Estimates, from a fitted model

Columns: ML-estimated enthalpy of formation from the elements [eV/atom]; ML-estimated bulk modulus [GPa]
Cd₂Al₁₀O₁₇ is -3.2 154
Mn₅.₉₆Co₀.₀₄N₅.₄ is -0.42 168
Ti₀.₉₁Al₀.₀₉ is -0.11 104
Zn₂Ni is -0.24 118
MnTeO₄ is -1.5 123
EuO₂ is -2.9 167
SrMgC₂O₆ is -2.4 83
GdSeF is -3.1 86
Er₄Sr₁₄I₁₈O₁₁ is -2.6 28.0
Cu₄Mn₃S₁₀ is -0.51 69
LaLiO₂ is -3.1 101
SnFe₂Zr is -0.33 142
TmNO₄ (I4₁/amd) is -1.8 93
EuK₄Te₃ is -1.4 17.4
FeH₃ is 0.08 107
Al2SiSe4F2 is -1.6 21.9